Surrogate-model predictions

Compound  Space group  Case  Theory  Remark  Result
monoclinic HfO2  -  pair made of an iron-for-hafnium substitution and the hydrogen interstitial  surrogate HSE06  shallow levels aren't counted  (0/−) charge transition level below the CBM 2.83 eV
OZn  -  pair made of a germanium-for-zinc substitution and a hafnium-for-zinc substitution  estimated HSE06  -  pair binding energy ((Ge_Zn-Hf_Zn)^{4+} formed from Ge_Zn^{2+} + Hf_Zn^{2+}, positive means attraction) -1.64 eV
Ge  -  titanium diffusing interstitially, q = 0  ML-r²SCAN  -  migration barrier 1.1 eV
α-quartz SiO2  P3221  Hf on Si's site next to Sc on Si's site  surrogate HSE06  shallow levels aren't counted  (0/−) charge transition level above the VBM 1.92 eV
cuprite Cu2O  Pn-3m  arsenic diffusing interstitially, q = +1  ML-r²SCAN  -  migration barrier 0.64 eV
β-Ga2O3  -  pair made of a silicon-for-gallium substitution and a tungsten-for-gallium substitution  ML-predicted HSE06  -  pair binding energy (EF at the CBM, positive means attraction) -0.04 eV
GaN  -  pair made of a niobium-for-gallium substitution and a sulfur-for-nitrogen substitution  estimated HSE06  -  pair binding energy (EF at the CBM, positive means attraction) 0.38 eV
4H-CSi  -  pair made of a platinum-for-carbon substitution and the fluorine interstitial  surrogate HSE06  -  pair binding energy ((Pt_C-F_i)^{2-} formed from Pt_C^{-} + F_i^{-}, positive means attraction) 0.45 eV
m-O2Zr  -  pair made of a sulfur-for-oxygen substitution and a scandium-for-zirconium substitution  ML-HSE06  shallow levels aren't counted  (5+/3+) charge transition level above the VBM 1.18 eV
Si  -  palladium diffusing interstitially, q = +1  surrogate r²SCAN  -  migration barrier 0.27 eV
cubic O3Y2  -  pair made of a zinc-for-yttrium substitution and an yttrium self-interstitial  ML-predicted HSE06  -  pair binding energy (EF at midgap, positive means attraction) 2.14 eV
alpha-SnO  P4/nmm  Na on Sn's site next to Si on O's site  ML-predicted HSE06  -  pair binding energy (neutral pair from neutral constituents, positive means attraction) 0.95 eV
rhombohedral perovskite AlLaO3  -  pair made of a niobium-for-aluminum substitution and a scandium-for-aluminum substitution  ML-estimated HSE06  shallow levels aren't counted  (+/0) charge transition level above the VBM 4.38 eV
GaInO4Zn  P2/m  pair made of a niobium-for-gallium substitution and the sodium interstitial, ordered arrangement of the alloy atoms  ML-estimated HSE06  -  pair binding energy ((Nb_Ga-Na_i)^{3+} formed from Nb_Ga^{2+} + Na_i^{+}, positive means attraction) -0.55 eV
2H-MoS2  -  pair made of an aluminum-for-molybdenum substitution and a molybdenum-on-sulfur antisite  ML-HSE06  -  pair binding energy (EF at the VBM, positive means attraction) 1.38 eV
hexagonal La2O3  -  pair made of a strontium-for-lanthanum substitution and a tungsten-for-lanthanum substitution  ML-HSE06  -  pair binding energy (neutral pair from neutral constituents, positive means attraction) 4.01 eV
bixbyite In2O3  -  pair made of a calcium-for-indium substitution and the hydrogen interstitial  ML-estimated HSE06  shallow levels aren't counted  (+/0) charge transition level above the VBM 0.33 eV
MgO  -  phosphorus diffusing interstitially, q = +1  estimated r²SCAN  -  migration barrier 1.31 eV
sapphire (Al2O3)  -  pair made of a fluorine-for-oxygen substitution and the nitrogen interstitial  ML-HSE06  -  pair binding energy ((F_O-N_i)^{+} formed from F_O^{+} + N_i^{0}, positive means attraction) 0.3 eV
2H-WSe2  P63/mmc  interstitial Li next to interstitial Mn  surrogate HSE06  -  pair binding energy ((Li_i-Mn_i)^{3+} formed from Li_i^{+} + Mn_i^{2+}, positive means attraction) -0.63 eV
ordered zinc-blende In0.5Ga0.5As  P-4m2  platinum diffusing interstitially, q = +2  estimated r²SCAN  -  migration barrier 0.67 eV
ordered Hf0.5Zr0.5O2  Pc  pair made of an aluminum-for-hafnium substitution and a scandium-for-zirconium substitution, ordered arrangement of the alloy atoms  surrogate HSE06  -  pair binding energy ((Al_Hf-Sc_Zr)^{+} formed from Al_Hf^{+} + Sc_Zr^{0}, positive means attraction) 1.15 eV
bromellite (BeO)  -  pair made of a molybdenum-for-beryllium substitution and a titanium-for-beryllium substitution  ML-predicted HSE06  -  pair binding energy ((Mo_Be-Ti_Be)^{4+} formed from Mo_Be^{2+} + Ti_Be^{2+}, positive means attraction) -2.6 eV
AlN  -  migration of the Re_Al–v_Al pair, q = +1  ML-predicted r²SCAN  -  migration barrier 3.25 eV